Properties predicted by machine learning for materials that may not exist (not calculations).

[ML-hybrid DFT (HSE06)] SrNd12Sn2TcO24 (P-1) (remark: 4f levels left out): predicted bandgap energy = 2.4 eV